At the ML-r²SCAN+rVV10 with HSE06 band edges level, Ni(111)/single-layer WSSe (S side down) (remark: this method failed a lab check) shows an electron barrier of 0.69 eV.
According to ML-r²SCAN+rVV10 with HSE06 band edges, HfTe2/single-layer HfS2 (remark: this method failed a lab check) has an electron barrier of 0.26 eV.
According to ML-r²SCAN+rVV10 with HSE06 band edges, Mg(10-10)/single-layer HfSe2 (remark: this method failed a lab check) has an electron barrier of 0.16 eV.
At the ML-r²SCAN+rVV10 with HSE06 band edges level, monolayer h-BN on Ti(10-11) (remark: this method failed a lab check) shows an electron barrier of 1.94 eV.
At the ML-r²SCAN+rVV10 with HSE06 band edges level, Rh(111)/single-layer Bi2Se3 (remark: this method failed a lab check) shows an electron barrier of -0.66 eV.
According to ML-r²SCAN+rVV10 with HSE06 band edges, VTe2/single-layer MoSSe (S side down) (remark: this method failed a lab check) has an electron barrier of 0.53 eV.
According to ML-r²SCAN+rVV10 with HSE06 band edges, monolayer PtSe2 on VTe2 (remark: this method failed a lab check) has an electron barrier of 0.81 eV.
At the ML-r²SCAN+rVV10 with HSE06 band edges level, Ni(100)/single-layer WS2 (remark: this method failed a lab check) shows an electron barrier of 0.86 eV.
At the ML-r²SCAN+rVV10 with HSE06 band edges level, Pd(110)/single-layer antimonene (remark: this method failed a lab check) shows an electron barrier of 1.03 eV.
According to ML-r²SCAN+rVV10 with HSE06 band edges, As(01-12)/single-layer GeSe (remark: this method failed a lab check) has an electron barrier of 1.17 eV.
At the ML-r²SCAN+rVV10 with HSE06 band edges level, TiS2/single-layer ZrS2 (remark: this method failed a lab check) shows an electron barrier of 0.86 eV.
According to ML-r²SCAN+rVV10 with HSE06 band edges, Co(0001)/single-layer PtS2 (remark: this method failed a lab check) has an electron barrier of 1.18 eV.